Output of a DFT surrogate for known or invented materials (not simulated directly)

[ML-r²SCAN] LiMgN4WY (I-4): m_h* = 1.82 mₑ
[ML-r²SCAN] O3SeTl (P21/c), (10-4) surface, from the bulk band edges: IP = 6.45 eV
[ML-r²SCAN with hybrid band edges] gallium nitride covered by amorphous La0.6Si0.4O1.03N0.44 (remark: a learned potential made the glass; this method failed a lab check): conduction band discontinuity (La0.6Si0.4O1.03N0.44 relative to GaN) = 1.76 eV
[ML-r²SCAN] MnPt4Sb3Sn4Y4 (P-4m2): plasma frequency = 3.40 eV
[ML-r²SCAN+rVV10 with HSE06 band edges] P-4m2 InGaAs2(100) [zincblende (110)] on P63/mmc Li3P(0001): valence band offset E_v(InGaAs2) − E_v(Li3P) = 0.24 eV
[ML-r²SCAN and r²SCAN+rVV10] Mg4TeS3 (Cmmm): static dielectric constant κ = 16.6
[ML-r²SCAN] Rb6Li2ZrTe2S12 (C2/m): modulus of rigidity (G) = 12.5 GPa
[an ML model of the study of a defect (r²SCAN, against HSE06's band edges)] Al2GeN4Zn (I-42m), point defect Ni_{i} (remark: further charges may be stable): energy of formation of the defect with the Fermi energy at the gap centre, in the growth limit that favours it = 5.16 eV